Predictions of a model fitted to DFT for real and hypothetical materials (not calculations).

compound  symmetry  theory  result
Sr3Cu2O4I2  I4/mmm  ML-r2SCAN+rVV10 shifted to the HSE06 gap  direct absorption edge (α = 1 μm⁻¹) 2.72 eV
Mg1 Ni1 O12 V4  No. 5  ML-r2SCAN+U and HSE06  highest infrared intensity among the vibrational modes 5455 km/mol
Ag2 Hf1 Ir2 Nb1 Zr4  No. 146  ML-DFT (r2SCAN)  700–1350 nm absorption cross section per volume of a sphere in water in the small-particle limit 4.39 μm²/μm³
P1 Se2 Te1  No. 1  ML-r2SCAN+rVV10  estimated Eg^dir 1.30 eV
Hf1 Pt2 Zr2  No. 127  ML-DFT (r2SCAN)  width of the hyperbolic frequency range 0.000 eV
In12Ag4Pd2Pt3  R-3m  ML-DFT (r2SCAN)  L* (CIELAB colour) 86.5
Ca2 O4 Te1  No. 55  ML-hybrid DFT (HSE06)  estimated lowest direct bandgap including spin-orbit interaction 3.22 eV
Cd1 I4 Na4  No. 87  ML-r2SCAN+rVV10 shifted to the HSE06 gap  long-wavelength refractive index 1.87